Estimated by a model fitted to DFT

Pmn21 Cu3PSe4(010) on R-3m CaGa2As2(10-14) | estimated r2SCAN+rVV10 | work of separation 0.57 J m⁻²
SrSe(100) with a Cs$_{2}$HgO$_{2}$(110) overlayer | estimated r2SCAN+rVV10 | work of separation 0.53 J m⁻²
orthorhombic BaTiO$_{3}$(010) with a Hf(10$\bar{1}$1) overlayer | estimated r2SCAN+rVV10 (remark: this method failed a lab check: work of separation) | work of separation 2.7 J m⁻²
Ti$_{5}$Se$_{4}$(110) with a Ni$_{3}$C(10$\bar{1}$4) overlayer | estimated r2SCAN+rVV10 | work of separation 2.28 J m⁻²
Ti$_{5}$Si$_{3}$(0001) with a Sc$_{2}$C(01$\bar{1}$1) overlayer | estimated r2SCAN+rVV10 | work of separation 2.72 J m⁻²
cubic CdSe(110) with a LaCuOSe(100) overlayer | estimated r2SCAN+rVV10 | work of separation 0.56 J m⁻²
Na(110) on top of bixbyite-type In$_{2}$O$_{3}$(110) | estimated r2SCAN+rVV10 (remark: this method failed a lab check: a work of adhesion's change between two substrates) | work of separation 1.67 J m⁻²
CaCd$_{2}$As$_{2}$(10$\bar{1}$1) with a monoclinic HfO$_{2}$(10$\bar{1}$) overlayer | estimated r2SCAN+rVV10 | work of separation 0.94 J m⁻²
RuB$_{2}$(100) with a ZrIr$_{3}$(111) overlayer | estimated r2SCAN+rVV10 | work of separation 4.67 J m⁻²
PtAs$_{2}$(110) with a V$_{8}$N(100) overlayer | estimated r2SCAN+rVV10 (remark: this method failed a lab check: work of separation) | work of separation 4.12 J m⁻²
P4/mmm Ba2Nb5O9(001) on P6/mmm YGa2(10-11) | estimated r2SCAN+rVV10 | work of separation 1.48 J m⁻²
KCl(100) with a Cd(0001) overlayer | estimated r2SCAN+rVV10 (remark: this method failed a lab check: work of separation) | work of separation 0.29 J m⁻²
LaLuO$_{3}$(100) with a Ni$_{3}$Se$_{2}$(11$\bar{2}$0) overlayer | estimated r2SCAN+rVV10 (remark: this method failed a lab check: work of separation) | work of separation 1.75 J m⁻²
AlB$_{2}$(10$\bar{1}$2) with a Sn(110) overlayer | estimated r2SCAN+rVV10 | work of separation 1.35 J m⁻²
CuPd(110) on top of TeO$_{2}$(101) | estimated r2SCAN+rVV10 (remark: this method failed a lab check: a work of adhesion's change between two substrates) | work of separation 0.96 J m⁻²
Fm-3m Ag(110) on P-4m2 InGaSb2(112) [zincblende (110)] | estimated r2SCAN+rVV10 (remark: this method failed a lab check: work of separation) | work of separation 1.14 J m⁻²
CuAu$_{3}$(111) with a Ho(0001) overlayer | estimated r2SCAN+rVV10 | work of separation 3.39 J m⁻²
CuAlS$_{2}$(110) with a Lu$_{2}$WO$_{6}$(001) overlayer | estimated r2SCAN+rVV10 | work of separation 1.76 J m⁻²
Ni$_{3}$N(11$\bar{2}$1) with an AlB2-type YSi$_{2}$(11$\bar{2}$0) overlayer | estimated r2SCAN+rVV10 | work of separation 3.33 J m⁻²
Pm-3m NdHg(111) on P4/nmm BiOCl(001) | estimated r2SCAN+rVV10 (remark: this method failed a lab check: work of separation) | work of separation 1.1 J m⁻²
MnPd(110) with a LaPb$_{3}$(111) overlayer | estimated r2SCAN+rVV10 | work of separation 2.05 J m⁻²
AlAs(110) with a BaSiF$_{6}$(11$\bar{2}$0) overlayer | estimated r2SCAN+rVV10 | work of separation 0.27 J m⁻²
Au(110) with an α-W(100) overlayer | estimated r2SCAN+rVV10 | work of separation 3.89 J m⁻²
AgAlS$_{2}$(101) with a ZnAl$_{2}$Te$_{4}$(100) overlayer | estimated r2SCAN+rVV10 | work of separation 0.44 J m⁻²
Si$_{3}$Ge(112) [diamond structure (110)] with a Cu$_{3}$Au(110) overlayer | estimated r2SCAN+rVV10 (remark: this method failed a lab check: work of separation) | work of separation 2.6 J m⁻²
Pm-3m SrMg(100) on Fd-3m LuIr2(100) | estimated r2SCAN+rVV10 | work of separation 3.01 J m⁻²
R-3c LaCuO3(10-14) on Fm-3m Mg2Ge(110) | estimated r2SCAN+rVV10 (remark: this method failed a lab check: work of separation) | work of separation 2.61 J m⁻²
Ta$_{3}$Al$_{2}$C(100) with a HfB$_{12}$(100) overlayer | estimated r2SCAN+rVV10 | work of separation 5.13 J m⁻²
Au(100) with a TiSi$_{2}$(021) (Cmcm) overlayer | estimated r2SCAN+rVV10 | work of separation 2.68 J m⁻²
P6/mmm YCu5(0001) on C2/m In2Ge2O7(010) | estimated r2SCAN+rVV10 (remark: this method failed a lab check: work of separation) | work of separation 2.66 J m⁻²
Cd(10$\bar{1}$1) with a CaAg(111) overlayer | estimated r2SCAN+rVV10 | work of separation 1.63 J m⁻²
RuTe$_{2}$(111) with a Hf(0001) overlayer | estimated r2SCAN+rVV10 (remark: this method failed a lab check: work of separation) | work of separation 2.98 J m⁻²